Surrogate-model predictions

According to ML-HSE06, interstitial Co next to interstitial K in 3C-SiC (F-43m) has a complex binding energy for total charge +3 of -0.76 eV. According to ML-estimated HSE06, the Ge_Ga-N_Ga pair in wurtzite GaN (P63mc) has a complex binding energy with E_F at the valence band's top of -0.77 eV. At the ML-estimated HSE06 level, La at a B site paired with a Li interstitial in BN (F-43m) shows a binding energy (positive if they attract) (La_B(+1) + Li_i(+1) → La_B–Li_i(+2)) of 0.3 eV. According to ML-predicted HSE06, a complex of a Cl interstitial and an extra, interstitial Cr atom in C (Fd-3m) has a stabilization energy of the pair in Cl_i(+1) + Cr_i(+1) → Cl_i–Cr_i(+2) of 0.96 eV. At the estimated HSE06 level, a nearest-neighbor pair of interstitial Fe and a La atom occupying a Zr site in monoclinic ZrO2 (P21/c) shows a Fermi-level-dependent binding energy at mid-gap of 0.46 eV. At the estimated HSE06 level, a complex of a carbon interstitial and a chromium atom at an interstitial site in diamond cubic Si shows an association energy for C_i(-1) + Cr_i(+1) → C_i–Cr_i(0) of 2.08 eV. According to ML-HSE06, an extra, interstitial Ni atom beside a vacancy on the O site in m-HfO2 has a binding energy associated with v_O(0) + Ni_i(0) → v_O–Ni_i(0) of 1.09 eV. At the ML-r2SCAN level, Se atom at an interstitial site in the +4 charge state in Ga2O3 (C2/m) (β-phase) shows a rate-limiting migration barrier of 1.03 eV.